Surrogate-model predictions

{"formula": "wurtzite ZnO", "sg": "P63mc", "case": "Ba substituting for Zn and N on the O sublattice on neighbouring sites", "xc": "ML-predicted HSE06", "remark": "shallow levels aren't counted", "transition level for +5/+4 relative to the VBM [eV]": 0.05}
{"formula": "wurtzite GaN", "case": "Mn in place of one Ga atom beside a Br_N substitution", "xc": "estimated HSE06", "binding energy of the +2 complex [eV]": 0.67}
{"formula": "Y2O3", "sg": "Ia-3", "case": "N interstitial in charge state -1, bixbyite", "xc": "ML-r2SCAN", "long-range migration barrier [eV]": 1.6}
{"formula": "In0.5Ga0.5As, with In and Ga in alternate (001) planes (the real alloy is mostly random)", "case": "complex of substitutional Lu on the In sublattice and S substituting for As", "xc": "surrogate HSE06", "binding energy (positive if they attract) (Fermi level at mid-gap) [eV]": 0.16}
{"formula": "rutile SnO2", "case": "C at a site normally held by O and the V_O defect side by side", "xc": "surrogate HSE06", "pair binding energy (C_O(+2) + v_O(0) → C_O–v_O(+2)) [eV]": 1.21}
{"formula": "4H-SiC", "case": "vacancy of C next to interstitial Li", "xc": "estimated HSE06", "remark": "shallow levels aren't counted", "energy of the +2/+1 transition above the valence band top [eV]": 1.06}
{"formula": "silicon", "case": "Si interstitial adjacent to a single H interstitial", "xc": "estimated HSE06", "binding energy associated with H_i(+1) + Si_i(0) → H_i–Si_i(+1) [eV]": 2.53}
{"formula": "bulk hexagonal BN", "case": "1NN complex of Ge occupying one B site with interstitial Fe", "xc": "ML-estimated HSE06", "remark": "shallow levels aren't counted", "transition level above valence band (0/-1) [eV]": 4.66}